Machine-learning estimates for possibly hypothetical materials:

Compound, Theory, Remark, Unrelaxed work of separation [J/m²]
film of Mo3Ni on a-Al2O3, ML-r²SCAN, a learned potential made the glass, 2.10
film of crystalline HfC on a-HfSiO4, ML-r²SCAN, a learned potential made the glass, 1.23
film of crystalline Os3Tc on a-Al2O3, ML-r²SCAN, a learned potential made the glass, 1.53
TaW on amorphous Al2O3, ML-r²SCAN, a learned potential made the glass, 2.92
"film of La on a-Al2O3, with 2 O/nm² at the interface", ML-r²SCAN, a learned potential made the glass, 3.31
film of CrTi on a-SiO2, ML-r²SCAN, a learned potential made the glass, 2.94
"film of Al3Sb on a-ZrO2, with 4.5 O/nm² at the interface", ML-r²SCAN, a learned potential made the glass, 3.19
film of crystalline Ag3Re on a-Al2O3, ML-r²SCAN, a learned potential made the glass, 0.79
film of RhGa on a-HfO2, ML-r²SCAN, a learned potential made the glass, 1.08
film of Ca3Fe on a-HfO2, ML-r²SCAN, a learned potential made the glass, 2.80
Ta3Ag on amorphous Al2O3, ML-r²SCAN, a learned potential made the glass, 1.54
"film of W3Al on a-Al2O3, with 4.5 O/nm² at the interface", ML-r²SCAN, a learned potential made the glass, 2.34